The following values are all machine-learning estimates of the named functional's results, rather than calculations or measurements. Some random noise has been added.

The surrogate HSE06 hybrid DFT number for the binding energy (positive if bound) for neutral defects of the Li$_\text{Al}$–P$_\text{As}$ complex in zinc-blende AlAs (F$\bar{4}$3m) is about 0.4 eV.
For the binding energy for neutral defects (positive if bound) for the Mg–Cl complex (Mg_Be–Clᵢ) in wurtzite BeO, the surrogate HSE06 hybrid DFT value is 1.8 eV.
With exchange and correlation described by surrogate r2SCAN meta-GGA, the relaxed work of separation (cost per unit area of detaching the film, with the impurity on the more favourable face) for the Rh(001)/Si3N4(0001) (β-silicon nitride structure) stack with 0.87 ML of H between the layers (remark: not checked against measurements) is 1.0 J/m².
Property: complex binding energy (positive if bound) for neutral defects; system: the O_i–Sn_Ge center in diamond-cubic Ge (Fd-3m); surrogate HSE06 hybrid DFT value: 0.5 eV.
Q: What is the surrogate HSE06 hybrid DFT pair binding energy (neutral pair from neutral constituents, isolated defects minus complex) for As-site Cl complexed with B-site Ru (ClAs–RuB) in cubic BAs (F-43m)? A: 1.4 eV.
For the complex binding energy for neutral pair from neutral constituents (energy released on pairing) of Li_{i}–F_{Ge} in zinc-blende Si0.5Ge0.5 (ordered alloy), surrogate HSE06 hybrid DFT yields 1.70 eV.
For SrO-terminated SrTiO3(001) (cubic perovskite type) coated with W(110), with 6.6e14 C atoms per square centimetre at the boundary (remark: this method failed a lab check: a work of adhesion's change between two substrates), the surrogate r2SCAN+rVV10 relaxed separation energy per unit area is 1.18 J/m².
Density functional theory with surrogate HSE06 hybrid DFT puts the binding energy (positive if they attract) (between neutral defects) for interstitial H next to interstitial H in anatase TiO2 (I41/amd) at 0.9 eV.
With surrogate HSE06 hybrid DFT, the complex binding energy (> 0 is attractive) for neutral pair from neutral constituents for Ba on Ge's site next to Sn on Ge's site in diamond-cubic Ge (Fd-3m) is -0.1 eV.
The surrogate HSE06 hybrid DFT binding energy of the added interstitial for diamond cubic Si (Fd-3m) containing Cu at an interstitial site attached to a single AlV defect (remark: all defects neutral) is about 3.2 eV.
Density functional theory with surrogate r2SCAN meta-GGA puts the dopant segregation energy (best interface site relative to the semiconductor interior, negative if the interface is preferred) for the Al-on-Si substitution at the PtZn/Si(001) interface (remark: an idealized interface) at -1.9 eV.
This section concerns the TiSe (relaxed from COD 1538229)/Si(001) interface with the Cu interstitial (remark: an idealized interface), whose segregation energy (dopant energy at the best interface site minus that inside the semiconductor) in surrogate r2SCAN meta-GGA is about -1.1 eV.
[surrogate HSE06 hybrid DFT] The total complex binding energy (summed formation energies of the neutral constituents minus that of the neutral cluster) for a complex of one vacancy and one Al and three P on adjoining lattice sites in α-germanium is 4.7 eV.
Here the pairwise binding energy for the centre in ML WSe2 resulting from the capture of an added Mn atom on top of the layer by an empty W lattice site (remark: all defects neutral) is given by surrogate HSE06 hybrid DFT as 5.3 eV.
We report the surrogate HSE06 hybrid DFT binding energy (positive if they attract) (between neutral defects) for an interstitial F atom paired with interstitial O (F<sub>i</sub>–O<sub>i</sub>) in rutile germanium dioxide (P4<sub>2</sub>/mnm) as 1.09 eV.
With exchange and correlation described by surrogate HSE06 hybrid DFT, the binding energy (positive if they attract) (between neutral defects) for the vacancy–Cd complex (V(Sr)–Cd(Sr)) in tetragonal strontium titanium trioxide (I4/mcm) is 0.2 eV.
Here the binding energy (isolated defects minus complex) for neutral defects for a nearest-neighbor Si_N–Co_Ga pair in GaN is given by surrogate HSE06 hybrid DFT as 2.4 eV.
The surrogate r2SCAN meta-GGA result for the relaxed separation work (lower of the values for leaving the impurity on the film or on the substrate) of the Co(0001)/N-terminated MoN(11-20) (δ-MoN type) junction incorporating 11.6 B atoms per square nanometre (remark: not checked against measurements) is about 2.9 J/m².
